Calculated results with some random noise added

* ordered Hf₀.₅Zr₀.₅O₂ [Pc, monoclinic], tungsten-strontium pair (WHf–SrHf), ordered alloy phase: approximate HSE binding energy of the complex ((Sr_Hf-W_Hf)⁰ formed from Sr_Hf⁻² + W_Hf⁺², > 0 is attractive) 0.97 eV
* C [Fd-3m], Mg on C's site next to interstitial C: approximate HSE double acceptor level (-1/-2) above E_v 4.28 eV
* α-Al₂O₃, magnesium-magnesium pair (MgAl–MgAl): approximate HSE acceptor level (0/-1) above E_v 0.96 eV
* BN [F-43m], Mo migration by the interstitial mechanism, zinc-blende, charge +2: approximate r²SCAN migration barrier for 3D diffusion 1.84 eV
* monoclinic HfO2 [P21/c], Ca on Hf's site next to La on Hf's site: approximate HSE binding energy of the complex ((Ca_Hf-La_Hf)⁻³ formed from Ca_Hf⁻² + La_Hf⁻¹, > 0 is attractive) -0.59 eV
* 4H-SiC, substitutional beryllium impurity at the silicon site (BeSi): approximate HSE double acceptor level (-1/-2) below E_c 2.17 eV
* hexagonal GaN, zinc-oxygen pair (ZnGa–ON): approximate HSE binding energy of the complex ((O_N-Zn_Ga)⁰ formed from O_N⁺¹ + Zn_Ga⁻¹, > 0 is attractive) 0.76 eV
* α-quartz SiO₂, sulfur-hafnium pair (SO–HfSi): approximate HSE donor level (+1/0) below E_c 5.7 eV